Estimated by a model fitted to DFT

When the Se_Si-Mn_i complex in diamond cubic Si in Fd-3m is calculated with ML-predicted HSE06, the equilibrium binding energy at the conduction band's bottom is 1.05 eV.
We ran estimated HSE06 on Ca on Si's site next to interstitial K in beta-Si3N4 in P63/m and found that its binding energy (attraction positive) for Ca_Si(0) + K_i(+1) → Ca_Si–K_i(+1) is 0.86 eV.